Estimated by a model fitted to DFT

ML-estimated HSE06 gives a nearest-neighbor N$_{\mathrm{O}}$–V$_{\mathrm{O}}$ pair in monoclinic hafnium oxide (P2$_1$/c) (remark: shallow levels aren't counted) an ε(0/-) − E$_v$ of 4.38 eV.
surrogate HSE06 gives Fe on Al's site next to Hf on Al's site in alpha-Al2O3 (R-3c) (remark: shallow levels aren't counted) an ε(2+/+) − E$_v$ of 0.69 eV.